At the ML-r²SCAN+rVV10 level, I4/mmm Pt2Si(112) on F-43m AlAs(100), fit 2 shows a minimum distance across the interface d_min of 2.42 angstrom.
According to ML-r²SCAN+rVV10, the MgO(100) [Fm-3m]/AgLaOS(001) [P4/nmm] interface, coincidence cell 3 has a minimum distance across the interface d_min of 2.32 angstrom.
At the ML-r²SCAN+rVV10 level, the NiTe2(0001) [P-3m1]/Mg2Si(110) [Fm-3m] interface shows a minimum distance across the interface d_min of 2.63 angstrom.
According to ML-r²SCAN+rVV10, Pnma SrZnO2(101) on P42/mnm RuO2(101), fit 4 has a minimum distance across the interface d_min of 1.99 angstrom.